crystal, symmetry, system, method, occupied surface-state level above the bulk VBM [eV]
orthorhombic Dy2CuO4, "Cmce, #64", (111) slab, ML-r²SCAN, 0.252
tetragonal NiGa2SiN4, "I-42m, #121", (101) slab, ML-r²SCAN, 0.259
hexagonal ordered Ca0.5Sr0.5MnO3, "P6_3/mmc, #194", (21-30) slab, ML-r2SCAN+U, 0.387
orthorhombic MnZrNb2O8, "Cmmm, #65", (010) slab, ML-r2SCAN+U, 0.212
RaTa2O6, Pmma, (001) surface, ML-r²SCAN, 0.344
monoclinic ordered CuBTe0.5S1.5, "C2, #5", (30-1) slab, ML-r²SCAN, 0.184
trigonal Y2WO6, "P-31m, #162", (21-30) slab, ML-r²SCAN, 0.380
monoclinic Se3H5LiO4, "P2_1/c, #14", (010) slab, ML-r2SCAN+rVV10, 0.199